Y2TiRh4As3 (P-4m2) by ML-r²SCAN → K 155 GPa
La2PBe (Amm2) by ML-r²SCAN → K 54 GPa
LaAl (Cmcm) by ML-r²SCAN → K 51 GPa
Na4Mg2Be3Cu6Ge5Se20 (P-1) by ML-r²SCAN → K 39 GPa
Pd5CuSn4 (P4/mmm) by ML-r²SCAN → K 127 GPa
LaRh (P6_3/mmc) by ML-r²SCAN → K 83 GPa
Ti2V3GaO4 (P2_12_12) by ML-r²SCAN → K 164 GPa
CoLa2VO6 (P21/c) by ML-r²SCAN+U → K 164 GPa